Surrogate-model predictions

AlSb (110) grown on Bi₂OS₂ (001)
functional: ML-predicted r2SCAN+rVV10
work of separation: 0.4 J/m²